A fitted model's guesses for real and hypothetical materials (not simulated directly).

Task: estimate the ML-r2SCAN with HSE06 band edges result for the SiGe(001)–Pd2Ge interface (remark: this method failed a lab check).
Answer: electron injection barrier 0.8 eV

Q: What does ML-r2SCAN with HSE06 band edges give for the c-BN(110)–C49-TiSi2 interface (remark: this method failed a lab check)?
A: The electron injection barrier is 2.9 eV.